Output of a DFT surrogate for known or invented materials

ML-DFT-HSE06 run on (041)-oriented Ba₂HfO₄ surface (Pbam), from the bulk band edges finished: IP = 4.51 eV
ML-r2SCAN+U run on (100)-oriented FeTaO₄ surface (Pmma), from the bulk band edges finished: IP = 7.49 eV
ML-DFT-HSE06 run on (102)-oriented CsNaOsO₄ surface (I4̄), from the bulk band edges finished: IP = 5.20 eV
ML-DFT-HSE06 run on (310)-oriented Ga₂Se₃ surface (C2/m), from the bulk band edges finished: IP = 6.12 eV